Machine-learning estimates, not calculations

Calculations on N migration by the interstitial mechanism in SiC in F-43m (3C, charge -1) with estimated r²SCAN yield a migration barrier of 2.33 eV.